Learned estimates of DFT results for known or invented materials (not first-principles results)

C14H8N6O2 (P21/c); ML-r²SCAN+rVV10; average electron effective mass: 5.0 m₀